These calculated values have been blurred a little, so none is exact.

Based on approximate r²SCAN, the Arrhenius activation energy for diffusion for migration of the Au_Mo–v_Mo pair in molybdenum (Mo) is estimated at about 4.0 eV.
With approximate r²SCAN, the ΔE_seg (Si₀.₇₅Ge₀.₂₅ bulk → interface) for substitutional Bi on Ge or Si sites at the Si₀.₇₅Ge₀.₂₅/Si(110) interface (1.19×10¹⁴ per cm²) (remark: the alloy is an ordered stand-in) is -0.01 eV.
Evaluating the complex binding energy for C_Al¹⁺ + La_Al¹⁺ → (C_Al-La_Al)²⁺ (energy cost of separating the pair) for a La dopant on an Al site paired with a C dopant on an Al site in α-alumina with approximate PBE0 gives 1.49 eV.
Approximate r²SCAN predicts the ΔE_seg (deepest site) for Sc in the Ru matrix (T = 600 K) to be -1.24 eV.
What does approximate r²SCAN give for the (1+/0) donor level above the valence band of an interstitial F atom paired with a Fe dopant on a Ga site in gallium nitride (GaN) (remark: Fe_Ga–F_i(+1) can rearrange into a lower defect; Fe_Ga–F_i can rearrange into a lower defect)? about -0.23 eV.
The conduction-band edge of the film above that of the substrate for the Bi₂Se₃(0001)/Cu₂CdSiTe₄(110) interface, according to approximate r2SCAN+rVV10 with HSE06 band edges, is about -1.69 eV.
Going by approximate r²SCAN, the (3+/2+) triple donor level above the valence band for a missing O atom paired with a Zr dopant on a Sc site in cubic scandium oxide (Ia3̄, #206) should be 2.13 eV.
Our approximate r2SCAN (VASP, relaxed) estimate of the change in electron Schottky barrier height for the Ga impurity occupying Si site 1 in the amorphous Ti₀.₅₀Si₀.₅₀ contact film on Si (sample 6, neighbouring atoms: 2 Ti and 4 Si) is 0.0 eV.
The value we adopt for the approximate r2SCAN (VASP, on a learned potential's structure, cutoff ev: 450, mesh ang: 32) segregation energy per defect of a Σ7(123) grain boundary in Cu with O in hole 2 is -0.97 eV.
Note that the approximate r²SCAN (1+/0) donor level above the valence band for Be on In's site next to P on In's site in zinc-blende InP (F-43m) is about 0.3 eV.
